# Surrogate-model predictions for real and hypothetical materials (not simulated directly)

a-HfO2 with a Re metal gate, interfacial oxygen 7 nm⁻² | ML-r²SCAN (remark: a learned potential made the glass) | unrelaxed work of adhesion: 2.40 J m⁻²
MgHg2Te3 (Imm2), (010) surface | ML-r2SCAN+rVV10 | surface formation energy: 0.26 J m⁻²
triclinic O21Rb2Si10 (P-1, No. 2) | ML-HSE06 | predicted E_gap: 6.59 eV
tetragonal zinc yttrium telluride ZnY2Te4 (I-4, No. 82), interstitial Te (Te_{i}) diffusion, path: the easiest | ML-HSE06 on a learned potential's paths | E_mig: 0.42 eV
orthorhombic CaB2O4 (calcium metaborate) (Pnma, No. 62), interstitial Ca (Ca_{i}) diffusion, ion charge: 2, path: the easiest | ML-r2SCAN on a learned potential's paths | E_mig: 1.64 eV
monoclinic cadmium gallium hydride CdGa12H12 (Cc, No. 9) | ML-r2SCAN+rVV10 | predicted E_gap: 1.34 eV
a-Ca–Sb–Se (42 at.% Ca, 32 at.% Sb and 26 at.% Se) | ML-r2SCAN+rVV10 (remark: a learned potential made the glass) | elastic modulus: 37.5 GPa
monoclinic intermetallic MgCu2Au6 (C2/m, No. 12) | ML-r²SCAN | plasma frequency ω_p: 7.16 eV
a-Hf-Al-Mg-O-N (cation ratio Hf:Al:Mg = 66:19:15, N/(N+O) = 0.15) | ML-r2SCAN+rVV10 (remark: a learned potential made the glass) | density: 7.97 g/cc
triclinic SrMnP2O7 (strontium manganese diphosphate) (P-1, No. 2), (01-1) facet, from the bulk band edges | ML-r2SCAN+U | valence band maximum below the vacuum level: 6.57 eV
orthorhombic silver zinc indium telluride AgZnInTe3 (C222_1, No. 20) | ML-r2SCAN+rVV10 | m_e*: 0.090 m₀
bilayer LiAlP2S6 | ML-r2SCAN+rVV10 (remark: this method failed a lab check) | reversible work of separation per unit interface area: 0.230 J m⁻²
tetragonal intermetallic ZrV5Mo2 (I4/mmm, No. 139) | ML-r²SCAN | predicted E_gap: 0.00 eV
tetragonal ordered Na2AuSb0.5As0.5 (P4, No. 75) | ML-HSE06 | predicted E_gap: 0.91 eV
orthorhombic BaO6RuSbZn (Fddd, No. 70) | ML-r²SCAN | modulus of rigidity: 50 GPa
orthorhombic intermetallic Zr6IrPd (Pbcn, No. 60) | ML-r²SCAN | plasma frequency ω_p: 2.60 eV